Estimated by a model fitted to DFT

Compound & Symmetry & System & Functional & Result \\
\hline
rutile tin dioxide & - & pair made of sulfur on the oxygen site and silicon on the tin site & ML-estimated hybrid DFT (HSE06) & binding energy Eb (Fermi level at the valence band maximum, energy released on pairing) 1.34 eV \\
HfZrO4 & Pc & Ba on Hf's site next to N on O's site, an ordered alloy & ML-predicted hybrid DFT (HSE06) & binding energy Eb (Ba(Hf)²⁻ + N(O)²⁺ -> (Ba(Hf)–N(O))⁰, energy released on pairing) 1.64 eV \\
indium phosphide & - & pair made of strontium on the indium site and an indium interstitial & surrogate hybrid DFT (HSE06) & binding energy Eb (Sr(In)⁻ + Inᵢ⁺ -> (Sr(In)–Inᵢ)⁰, energy released on pairing) 0.62 eV \\
m-zirconium dioxide & - & pair made of a copper interstitial and a copper interstitial & ML-predicted hybrid DFT (HSE06) & binding energy Eb (Fermi level at the host's own trapped hole's level, energy released on pairing) -1.09 eV \\